Estimates, from a fitted model

# ML-estimated highest zone-center phonon frequency [THz]; ML-estimated average atomic volume [Å³]; ML-estimated total thermal conductivity [W/(m K)]; ML-estimated Debye temperature Θ_D [K]
AgBSeS: 22, 17.83, 0.97, 235
Ta5YO12: 25, 12.14, 2.56, 421
Cu3CS3Br: 32, 18.80, 1.25, 243
Co0.85Ni0.15CO2: 46, 12.37, 4.34, 408
Ce2Te3O6: 19, 17.33, 2.20, 292
PAgOF4: 34, 13.65, 0.72, 202
Rb2ZnH2Br2Cl4: 43, 27.3, 0.55, 145
YSmO3 [Pnma]: 19, 14.36, 2.32, 451